Machine-learning estimates, not calculations

Co_i migration in cubic ZnSe (F-43m, No. 216) (zinc-blende, q = -1) was studied in surrogate DFT-HSE06, where its migration barrier equals 0.68 eV.
W_i migration in monoclinic ZrO2 (P21/c, No. 14) (monoclinic, q = +1) was studied in ML-predicted DFT-r2SCAN, where its migration barrier equals 2.85 eV.
Within surrogate DFT-r2SCAN, Zr migration by the interstitial mechanism in La2O3 (P-3m1) (hexagonal, charge +2) is found to have a migration barrier of 1.47 eV.
Co migration by the interstitial mechanism in InGaAs2 (P-4m2) (ordered zinc-blende, charge 0) was studied in ML-predicted DFT-r2SCAN, where its migration barrier equals 0.31 eV.
Ti migration by the interstitial mechanism in BeO (P63mc) (wurtzite, charge +1) was studied in surrogate DFT-r2SCAN, where its migration barrier equals 1.42 eV.
Within estimated DFT-HSE06, I_i migration in cubic GaP (F-43m, No. 216) (zinc-blende, q = +1) is found to have a migration barrier of 1.28 eV.
Vacancy-mediated gallium diffusion on the silicon sublattice in cubic Si (Fd-3m, No. 227) (diamond-cubic, q = +1) was studied in ML-estimated DFT-r2SCAN, where its migration barrier equals 1.38 eV.
Vacancy-mediated bismuth diffusion on the silicon sublattice in orthorhombic TiSi2 (Fddd, No. 70) (C54) was studied in ML-predicted DFT-r2SCAN, where its migration barrier equals 1.49 eV.
Within ML-DFT-r2SCAN, Mn_i migration in rhombohedral AlLaO3 (R-3c, No. 167) (rhombohedral, q = +3) is found to have a migration barrier of 1.51 eV.
Within ML-predicted DFT-r2SCAN, Ge_i migration in hexagonal GaN (P63mc, No. 186) (wurtzite, q = 0) is found to have a migration barrier of 1.2 eV.
Vacancy-mediated zirconium diffusion on the aluminum sublattice in cubic AlAs (F-43m, No. 216) (zinc-blende, q = -2) was studied in ML-DFT-HSE06, where its migration barrier equals 2 eV.
Within ML-DFT-HSE06, I migration by the interstitial mechanism in MgO (Fm-3m) (rock-salt, charge +1) is found to have a migration barrier of 1.75 eV.
Vacancy-mediated gold diffusion on the tantalum sublattice in cubic TaC (Fm-3m, No. 225) (rock-salt) was studied in ML-predicted DFT-r2SCAN, where its migration barrier equals 4.81 eV.
Within ML-estimated DFT-HSE06, interstitial vanadium diffusion in cubic SiC (F-43m, No. 216) (3C, q = +1) is found to have a migration barrier of 2.82 eV.
Ga_i migration in orthorhombic YF3 (Pnma, No. 62) (orthorhombic, q = +3) was studied in ML-estimated DFT-HSE06, where its migration barrier equals 1.66 eV.
Sr migration by the vacancy mechanism in AlN (P63mc) (wurtzite, on Al's site, paired with a vacancy of Al, charge -4) was studied in ML-DFT-r2SCAN, where its migration barrier equals 3.01 eV.